ML-r²SCAN+rVV10 predicts that BiAgSe₂ (P-4m2) (for T = 300 K) has an isotopically pure lattice thermal conductivity of 0.53 W m-1 K-1.

ML-r2SCAN gives TiAt2 (P-3m1) an average LTC at room temperature excluding isotope scattering, from r2SCAN Boltzmann transport calculations of 2.63 W m-1 K-1.

ML-r2SCAN gives Mg₇Sn₂P₂ (R-3m) an average LTC at room temperature excluding isotope scattering, from r2SCAN Boltzmann transport calculations of 2.30 W m-1 K-1.

ML-r²SCAN+U gives ZnTiTeO₆ (P-31c) (for T = 300 K) an isotopically pure lattice thermal conductivity of 3.7 W m-1 K-1.

ML-r2SCAN gives KNa₃In₄Hg₈S₁₆ (I-4) an average LTC at room temperature excluding isotope scattering, from r2SCAN Boltzmann transport calculations of 0.38 W m-1 K-1.

ML-r2SCAN predicts that Li₂₄FeNb₇O₂₈ (P1) (for T = 300 K) has an isotopically pure lattice thermal conductivity of 3.5 W m-1 K-1.

ML-r²SCAN+rVV10 predicts that GeHSI (R3m) (for T = 300 K) has an isotopically pure lattice thermal conductivity of 2.27 W m-1 K-1.

ML-r2SCAN gives Sr6Ca3CuS2O17 (R3c) (temperature: 300) an average LTC at room temperature excluding isotope scattering, from r2SCAN Boltzmann transport calculations of 1.21 W m-1 K-1.

ML-r²SCAN+rVV10 predicts that In₁₅Sb₂Te₅As₃Se₁₀ (P-42m) (for T = 300 K) has an isotopically pure lattice thermal conductivity of 2.77 W m-1 K-1.

ML-r²SCAN+U gives Mg3Be3Cr8Rh4O24 (P21/c) (at 300 K) an isotopically pure lattice thermal conductivity of 28.1 W m-1 K-1.

ML-r2SCAN predicts that KLuMg₆Te₂S₆ (R-3m) (temperature: 300) has an average LTC at room temperature excluding isotope scattering, from r2SCAN Boltzmann transport calculations of 6.9 W m-1 K-1.

ML-r2SCAN gives Ba₃Ga₄O₉ (P-1) (for T = 300 K) an isotopically pure lattice thermal conductivity of 1.78 W m-1 K-1.

ML-r2SCAN gives Tl₃Cu₆As₇O₂₂ (P-1) (for T = 300 K) an isotopically pure lattice thermal conductivity of 0.71 W m-1 K-1.

ML-r2SCAN gives Al₂H₃Br₃ (R32) (temperature: 300) an average LTC at room temperature excluding isotope scattering, from r2SCAN Boltzmann transport calculations of 4.4 W m-1 K-1.

ML-r2SCAN predicts that CaGaAg₃S₄ (P-1) (temperature: 300) has an average LTC at room temperature excluding isotope scattering, from r2SCAN Boltzmann transport calculations of 0.40 W m-1 K-1.

ML-r2SCAN gives olivine-type NaEuGeO₄ (for T = 300 K) an isotopically pure lattice thermal conductivity of 3.7 W m-1 K-1.